README: all listed values are machine-learned estimates of what the stated method would give and should not be cited as calculations or measurements. Some random noise has been added.

We report the ML-r2SCAN relaxed separation work (lower of the values for leaving the impurity on the film or on the substrate) for Sn(100)/β-gallia-type Ga2O3(100) with N at 0.92 monolayer coverage between film and substrate (remark: not checked against measurements) as 0.2 J/m2.
As for the nearest-neighbour configuration of substitutional Y on the Ge site and one Cr atom in place of a host Ge atom in SiGe, ordered as zinc blende (the real alloy is random), the pair binding energy (energy of the isolated neutral defects minus that of the neutral pair) with ML-HSE06 comes out at 1.59 eV.
We report the ML-r2SCAN segregation energy for the Li/Si(111) interface with a single Te atom replacing Si (remark: an idealized interface) as -3.15 eV.
For S at an interstitial site next to interstitial Mn in Si (Fd-3m) (remark: all defects neutral), the defect-pair binding energy at the ML-HSE06 level of theory is 1.0 eV.
The value we adopt for the ML-r2SCAN segregation energy (final minus initial energy as the dopant leaves the semiconductor interior for the best interface site) of interstitial Hf at the Zn/Si(110) interface (remark: an idealized interface) is about -2.96 eV.
The ML-HSE06 binding energy (separated minus paired, all defects neutral) for interstitial N as a nearest neighbour of a single W atom replacing La in hexagonal La2O3 is 3.2 eV.
